Note: every value here is a machine-learned estimate of the named method's result; none was calculated or measured. Some random noise has been added.

Next is a Na dopant on a Si site next to a Ca dopant on a Ge site (Na_Si–Ca_Ge) in zinc-blende SiGe (F-43m, ordered alloy phase), where ML-estimated HSE06 puts the binding energy E_b for neutral pair from neutral constituents (positive if bound) at 3.0 eV.
The ML-estimated HSE06 neutral-interstitial binding energy for the Ta_i defect bound to a single Ge3V defect in Si is 3.3 eV.
For a single nickel interstitial held at the dopant-decorated vacancy Be3V in elemental silicon-I, the capture energy (drop in energy on adding one neutral interstitial to the neutral cluster) at the ML-estimated HSE06 level of theory is 1.7 eV.
This section concerns the (Ru_Ge–Cl_Ge) defect complex in diamond-cubic Ge, whose binding energy Eb for neutral defects (positive means attraction) in ML-estimated HSE06 is 1.52 eV.
